Rough figures, taken from calculations and perturbed at random

formula & symmetry & system & functional & remark & result \\
\hline
Hf0.5Zr0.5O2 in hafnia's polar orthorhombic form, with Hf and Zr in alternate (001) planes & - & H_i defect and an empty Zr lattice site side by side & approximate HSE06 & the host may rearrange around v_Zr–H_i(0); v_Zr(0) can rearrange into a lower defect; the host may rearrange around v_Zr(0); v_Zr can rearrange into a lower defect & binding energy (positive if they attract) (between neutral defects) 5.28 eV \\
bulk 2H-MoS2 & - & C occupying one S site in the first coordination shell of P on the S sublattice & approximate HSE06 & - & energy released by the reaction C_S(0) + P_S(-1) → C_S–P_S(-1) 1.1 eV \\
sapphire (Al2O3) & - & Ga occupying one Al site immediately neighbouring the N_O substitutional defect & approximate HSE06 & - & neutral complex dissociation energy 0.18 eV \\
monoclinic HfO2 & P21/c & complex of a vacancy on the Hf sublattice and the Zr_Hf substitutional defect at nearest-neighbour separation & approximate HSE06 & the host may rearrange around Zr_Hf–v_Hf(0); the host may rearrange around v_Hf(0) & neutral binding energy -0.47 eV \\
quartz-type GeO2 & - & Y substituting for Ge and the N_O substitutional defect on neighbouring sites & approximate HSE06 & N_O–Y_Ge can rearrange into a lower defect; Y_Ge can rearrange into a lower defect & defect-pair binding energy for N_O(0) + Y_Ge(-1) → N_O–Y_Ge(-1) -0.18 eV \\
wurtzite GaN & - & single Fe atom replacing Ga paired with Ca at a site normally held by Ga at nearest-neighbour distance & approximate HSE06 & - & binding energy, neutral complex from neutral partners 0.46 eV \\
cubic Sc2O3 & Ia-3 & nearest-neighbor pair of Mg substituting for Sc and Al at a Sc site & approximate HSE06 & the host may rearrange around Al_Sc–Mg_Sc(+1); the host may rearrange around Mg_Sc(+1) & binding energy (attraction positive) for Al_Sc(0) + Mg_Sc(+1) → Al_Sc–Mg_Sc(+1) 0.4 eV \\
α-SnO & P4/nmm & K on Sn's site next to a vacancy of O & approximate HSE06 & - & binding energy of the neutral pair 0.95 eV \\
cubic GaP & - & N on P's site next to S on P's site & approximate HSE06 & - & binding energy (attraction positive) for N_P(0) + S_P(+1) → N_P–S_P(+1) 0 eV \\
germanium & - & N on the Ge sublattice next to an interstitial H atom & approximate HSE06 & N_Ge–H_i(-1) may not be converged & binding energy (positive if they attract) (Fermi level at the conduction band's bottom) 1.39 eV \\
bixbyite In2O3 & - & Mg on In's site next to Sn on In's site & approximate HSE06 & - & neutral-state association energy 2.69 eV \\
HfSiO4 & I41/amd & La on Hf's site next to Si on Hf's site & approximate HSE06 & the host may rearrange around La_Hf–Si_Hf(+1) & binding energy of the pair in charge state +1 0.99 eV \\
diamond cubic Si & Fd-3m & Zn on Si's site next to a vacancy of Si & approximate HSE06 & - & binding energy of the complex formed via Zn_Si(-1) + v_Si(0) → Zn_Si–v_Si(-1) 1.88 eV \\
4H-SiC & - & single Si vacancy in the first coordination shell of a single O interstitial & approximate HSE06 & v_Si–O_i can rearrange into a lower defect; v_Si can rearrange into a lower defect & defect-pair binding energy for v_Si(0) + O_i(+1) → v_Si–O_i(+1) 3.66 eV \\
β-Ga2O3 & - & Al_Ga substitutional defect with interstitial O as its nearest neighbour & approximate HSE06 & - & binding energy of the complex formed via Al_Ga(0) + O_i(-2) → Al_Ga–O_i(-2) 0.16 eV \\
rock-salt MgO & - & first-neighbour pair formed by interstitial H and a vacancy on the O sublattice & approximate HSE06 & the atom fills the vacancy & binding energy (positive if they attract) (between neutral defects) 2.36 eV \\
beta-Si3N4 & - & Hf_Si substitution next to a vacancy on the nitrogen site & approximate HSE06 & - & charge-neutral pair binding energy 2.42 eV \\
crystalline InGaZnO4, with Ga and Zn ordered in rows & - & complex of a N atom occupying an O site and a Zn_Ga substitution & approximate HSE06 & - & binding energy for N_O(0) + Zn_Ga(-1) → N_O–Zn_Ga(-1) -0.4 eV \\
zinc-blende GaAs & - & complex of Mg in place of one Ga atom and a missing Ga atom & approximate HSE06 & Mg_Ga–v_Ga(0) can rearrange into a lower defect; the host may rearrange around Mg_Ga–v_Ga(0); Mg_Ga–v_Ga can rearrange into a lower defect; v_Ga can rearrange into a lower defect & fixed-charge binding energy for Mg_Ga(-1) + v_Ga(0) + h⁺ → Mg_Ga–v_Ga(0) 0.42 eV \\
zinc-blende SiGe & F-43m & B on Si's site next to interstitial H, an ordered alloy & approximate HSE06 & B_Si–H_i(0) can rearrange into a lower defect; B_Si(-1) can rearrange into a lower defect & binding energy (positive if they attract) (B_Si(-1) + H_i(+1) → B_Si–H_i(0)) 1.22 eV \\
monoclinic ZrO2 & - & Mg at a Zr site beside a Ge atom occupying a Zr site & approximate HSE06 & the host may rearrange around Ge_Zr–Mg_Zr(0) & binding energy of the 0 complex 0.87 eV \\
h-BN & P63/mmc & O on N's site next to a vacancy of N & approximate HSE06 & O_N–v_N(+1) has rearranged away from the named sites; O_N–v_N can rearrange into a lower defect & binding energy for all-neutral constituents -0.06 eV \\
tetragonal rutile SnO2 & - & tin vacancy beside niobium in place of one tin atom & approximate HSE06 & Nb_Sn–v_Sn can rearrange into a lower defect; v_Sn can rearrange into a lower defect & binding energy (positive if they attract) (Nb_Sn(+1) + v_Sn(-3) → Nb_Sn–v_Sn(-2)) 3.24 eV \\
α-quartz SiO2 & - & nearest-neighbour configuration of Ga at a site normally held by Si and the Sn_Si substitutional defect & approximate HSE06 & the host may rearrange around Ga_Si–Sn_Si(+1) & pair binding energy (Ga_Si(+1) + Sn_Si(0) → Ga_Si–Sn_Si(+1)) 0.45 eV \\